Estimates from a network trained on simulations for known or invented materials (not simulated directly).

## Cs3PbMg2Br9 [P-3m1]
ML-r²SCAN+rVV10 results
estimated band gap: 3.48 eV